Estimates, from a fitted model

compound | ML-estimated lattice thermal conductivity [W/(m K)]
H2Se 2.75
La0.95Nd0.05TmS3 1.88
Ba3Sb2 0.75
KSbP2O7 1.43
Zr6Al2Ni 6.8
Sr0.94FeMn3Sb12.08 1.24
Nb0.081Ta0.729CoSb [F-43m] 2.81
Ta0.81CoP0.08Sb0.92 2.98
DySi2Ag2 4.74
CdSnSb2 2.74
MnFS3 2.57
BaHg2As2 1.08
YAlFe 7.0
Ag5B6Se6 1.99
GeSbTe7Y3 [P-3m1] 0.71
GdW4As12 4.44